Estimates for ideal, clean interfaces

Crystal; Method; Remark; Result
tetragonal FePd (001)/cubic YN (100) interface; surrogate r²SCAN+rVV10; this method failed a lab check: work of separation; separation work 2.48 J m-2
Ru (0001)/Nb2C (01−11) interface; surrogate r²SCAN+rVV10; this method has passed no lab check, and failed one on pairs that react; ideal work of separation (W_sep) 4.81 J m-2